Estimates, from a fitted model

Columns: ML-estimated a lattice parameter [Å]; ML-estimated Young's modulus [GPa]; ML-estimated formation enthalpy [eV per atom]
Cu2BeSi2O7 [P-421m] is 8.7 163 -2.37
MgBeAs4Ge2 [I-4] is 5.64 94 -0.24
SbF5 [P63/mmc] is 6.07 31.6 -2.26
BaCd3Ru4O12 [Im-3] is 8.3 169 -1.46
Na4CdAs2 [R-3m] is 5.10 31.1 -0.48
Ag2SrSiSe4 [I-42m] is 7.1 41.2 -0.85
SrMn3V4O12 [Im-3] is 7.2 228 -2.52
Na2Y5Ir9 [P4/nmm] is 7.6 136 -0.58
Ta4Zr2C [Fd-3m] is 9.7 211 -0.40
Be2PdTe [F-43m] is 6.3 99 -0.31
ZnGa1.2Al0.8O4 [Fd-3m] is 7.5 250 -2.54
Ni2Au [Fm-3m] is 3.66 154 0.01
Gd3Sc1.98Yb0.02Al3O12 [Ia-3d] is 13.0 235 -3.75
Cs0.6V1.4Co0.86F6 [Fd-3m] is 9.9 72 -2.96
Na3AsSe4 [P-421c] is 7.3 19.2 -0.81
CeAl2Ge2 [P-3m1] is 4.19 95 -0.53
FeS0.97Se0.03 [P4/nmm] is 3.70 62 -0.52
ZnCrBr6 [R-3c] is 7.1 30.2 -0.96
Na2CdS2O6 [R-3m] is 6.00 52 -1.71
TlCN2 [R-3m] is 6.6 33.0 0.30
Sn0.9Yb0.1S2 [P42/mnm] is 5.18 55 -0.63
ErNi2Si [Fm-3m] is 6.5 160 -0.73
Ge7Ru3 [Im-3m] is 7.9 168 -0.25
KFeBr3 [P63/mmc] is 7.5 20.3 -1.32